At the ML-DFT (r2SCAN) level, Ba3Ac6CoSn3Te7 (Cm) shows a shear modulus of elasticity of 21.7 GPa.
According to ML-DFT (r2SCAN), the neutral point defect Vac_Mg in cubic Sr2MgMoO6 (Mg-rich growth conditions) has an E_form of 8.95 eV.
At the ML-r2SCAN+rVV10 with HSE06 band edges level, the point defect In_Pb in PbIn4Te7 (Pmn21) (remark: further charges may be stable) shows a (-/0) charge transition level above the VBM of 0.81 eV.
According to ML-r2SCAN+rVV10, Rb2Se3 (Immm) (remark: without LO-TO splitting) has a top zone-centre optical mode of 238 cm⁻¹.
According to ML-r2SCAN on a learned potential's paths, vacancy-mediated Al self-diffusion in Hf3Al4C6 (R-3m) (path: the easiest) has an activation energy for migration of 1.44 eV.
At the ML-DFT (r2SCAN) level, Ca5In2 (R-3m) shows an incompressibility of 28.4 GPa.
At the ML model of the study of a defect (r2SCAN, against HSE06's band edges) level, interstitial Ag in BaLa2Al2TiO9 (Cmmm) (remark: further charges may be stable) shows an energy of formation of the defect with the Fermi energy at the gap centre, in the growth limit that favours it of 7.07 eV.
At the ML-DFT (r2SCAN) level, IrTa on top of a-Al2O3, with 4.5 O/nm² at the interface (remark: a learned potential made the glass; this method failed a lab check) shows a metal gate effective work function of 4.66 eV.
According to ML-r2SCAN+rVV10, Na4LaBiS5 (P21/c) (temperature: 300) has a Tr(κ_L)/3 of the isotopically pure material at 300 K (BTE, r2SCAN functional) of 1.17 W/(m·K).
According to ML-DFT (r2SCAN), the (111) HfPtAl surface (Pnma) has a specific surface energy of 1.96 J/m².
At the ML-r2SCAN+rVV10 level, NiPdTe2 (R-3m) shows a predicted electronic band gap of 0.00 eV.
According to ML-DFT (r2SCAN), Co6O7(OH)5 (P21/m) has an electronic part of the relative permittivity (ε_el) of 7.43.
At the ML-r2SCAN+rVV10 level, CdTe(100) (F-43m) covered by Ta(100) (Im-3m) (remark: this method failed a lab check) shows a work of interfacial separation of 2.25 J/m².
At the ML-DFT (r2SCAN) level, Mg6AuPd2 (Immm) shows a predicted electronic band gap of 0.00 eV.
At the ML-r2SCAN+rVV10 level, amorphous silicon hafnium oxide (Si0.63Hf0.37O2) (remark: a learned potential made the glass) shows a formation energy of -3.20 eV per atom.
According to ML-DFT (r2SCAN), NbRu on top of a-HfSiO4 (remark: a learned potential made the glass; this method failed a lab check) has a metal gate effective work function of 4.25 eV.
At the ML-DFT (r2SCAN) level, amorphous YSiON (32.6 at.% Y, 10.9 at.% Si, 28.3 at.% O and 28.3 at.% N) (remark: a learned potential made the glass) shows a zero-frequency dielectric constant of 18.7.
At the ML-DFT (r2SCAN) level, the (112) Ag2Au2Al surface (Pmma) shows a specific surface energy of 0.95 J/m².
At the ML-r2SCAN0 level, La3YHf3F24 (P21) shows a static dielectric constant κ of 7.8.
At the ML-r2SCAN+rVV10 level, Hf3Ge2(100) (P4/mbm) covered by K2SiF6(111) (Fm-3m) (remark: this method failed a lab check) shows a work of interfacial separation of 0.67 J/m².
According to ML-hybrid DFT (HSE06), the point defect Rh_i in RhSbS3 (Pnma) (remark: further charges may be stable) has a (0/+) charge transition level above the VBM of 0.68 eV.
According to ML-BEEF-vdW, on RPBE's structures, the (100) surface of Cr4Te5Se (Pmmn) has an E_ads(S) from BEEF-vdW of -0.17 eV.
At the ML-r2SCAN+rVV10 level, CsRbHgCl4 (P21/m) shows a shear modulus of elasticity of 5.6 GPa.
According to ML-r2SCAN+rVV10 with HSE06 band edges, Fm-3m BaO(100) on Fm-3m YN(100), fit 2 has a valence band offset E_v(BaO) − E_v(YN) of -1.42 eV.